Formula; Symmetry; System; Functional; Remark; Result
amorphous Al67Sc33 oxynitride with 35% N; -; -; ML-r2SCAN with HSE06's shift; "a learned potential made the glass; this method failed a lab check"; predicted Tauc gap 4.30 eV
PVO4; P21/c; (010) facet, from the bulk band edges; ML-r2SCAN+U; -; ionization energy 6.38 eV
amorphous As24Sb24Se52 (at.%); -; -; ML-r2SCAN+rVV10; a learned potential made the glass; density 4.94 g/cm³
orthorhombic InVO4(010) deposited on ferroelectric orthorhombic HfO2(100); -; -; ML-r2SCAN+rVV10 with HSE06 band edges; -; valence offset (film less substrate) -0.53 eV
CaZn2Sb2; P-3m1; Ga on Ca's site; ML-HSE06; further charges may be stable; transition level above valence band (+1/0) 0.10 eV
ZnTa4C2P; P-6m2; neutral zinc monovacancy (VZn), Zn-rich; ML-r2SCAN; -; formation energy 1.75 eV
Ta3Tc on amorphous HfSiO4; -; -; ML-r2SCAN; a learned potential made the glass; unrelaxed work of separation 2.16 J/m²
SnCo14La4Sr7; Fd-3m; -; ML-r2SCAN; without LO-TO splitting; highest zone-center phonon 256 cm⁻¹
Sc2MnCoO6; P21/c; -; ML-r2SCAN+U and HSE06; -; static dielectric constant 21.4
film of RuAl(110) on Ti-terminated 312 MAX-type Ti3SiC2(0001); -; -; ML-r2SCAN+rVV10; this method failed a lab check; work of separation 4.98 J/m²
Co3B7O13Cl; R3c; (10-14) surface; ML-r2SCAN+U; -; ionization energy 6.55 eV
Na3MnNp2Se6; C2/m; -; ML-r2SCAN+rVV10; -; formation energy -1.54 eV per atom
1L-α-In2Se3 (tetrahedral In down)/IrTe2 interface; -; -; ML-r2SCAN+rVV10; -; unrelaxed work of separation 0.28 J/m²
VNi3 contact to β-Ga2O3(-201); -; -; ML-r2SCAN with HSE06 band edges; this method failed a lab check; electron barrier -0.02 eV
amorphous SiO2/HfO2 with an oxide layer of 75% Y and 25% Ti; -; -; ML-r2SCAN; "a learned potential made the glass; this method failed a lab check; the HfO2 is largely crystalline"; threshold shift -0.276 V
1L-GeS/Al(110) interface; -; -; ML-r2SCAN+rVV10 with HSE06 band edges; this method failed a lab check; electron barrier 0.88 eV
Cu2ZnGeTe3S; Cm; Mg on Cu's site; ML-HSE06; further charges may be stable; transition level above valence band (+1/0) 0.48 eV
Ca; P63/mmc; dilute As solute; ML-r2SCAN; -; heat of solution from its element -2.21 eV
In0.375Al0.4375Ga0.1875As/Al0.75In0.25As interface on In0.6875Ga0.3125Sb(001); -; -; ML-HSE06 + spin-orbit coupling; this method failed a lab check; hole barrier from the first layer into the second 0.11 eV
Fe5IrGe2; R3m; -; ML-r2SCAN; -; bulk modulus 175 GPa
La6SiB11; P-62m; (10-10) surface; ML-r2SCAN; -; surface energy 1.13 J/m²
I4/mmm Mn2Au(001) on Fm-3m PbSe(100); -; -; ML-r2SCAN+rVV10 with HSE06 band edges; this method failed a lab check; electron barrier -0.26 eV
monolayer HfS2 on Ru(0001); -; -; ML-r2SCAN+rVV10 with HSE06 band edges; this method failed a lab check; electron barrier 0.41 eV
VGa3O6; P-1; (100) facet; ML-r2SCAN+rVV10; -; ionization energy 4.96 eV